Estimated by a model fitted to DFT

| compound | method | remark | work of separation [J/m²] |
|---|---|---|---|
| tetragonal AgAlSe₂(101)/tetragonal AlInAs₂(100) [zincblende (110)] interface | ML-predicted r2SCAN+rVV10 | - | 0.55 |
| I4/m Ti5Te4(100) on P-3m1 Zr5Te6(11-20) | ML-predicted r2SCAN+rVV10 | - | 0.65 |
| cubic Laves phase MgCu₂(100)/cubic CaS(100) interface | ML-predicted r2SCAN+rVV10 | this method failed a lab check: work of separation | 0.85 |
| trigonal Sc₂C(01-11)/orthorhombic CaBr₂(100) interface | ML-predicted r2SCAN+rVV10 | this method failed a lab check: work of separation | 0.45 |
| orthorhombic Ca₂Si(001)/tetragonal BaWO₄(112) interface | ML-predicted r2SCAN+rVV10 | - | 1 |
| orthorhombic WP₂(111)/trigonal Sm₂O₂S(0001) interface | ML-predicted r2SCAN+rVV10 | this method failed a lab check: work of separation | 1.29 |
| Pm-3m HfRu(100) on Fm-3m Rh(100) | ML-predicted r2SCAN+rVV10 | - | 5.88 |
| hexagonal LiPd(10-11)/CrSi2-type NbGe₂(10-10) interface | ML-predicted r2SCAN+rVV10 | - | 2.66 |